Task: estimate the ML-HSE06 + spin-orbit coupling result for the Sn0.09375Ge0.90625/Sb heterojunction, coherently strained to (110)-oriented Ge (remark: this method failed a lab check).
Answer: electron barrier from the first layer into the second 0.0 eV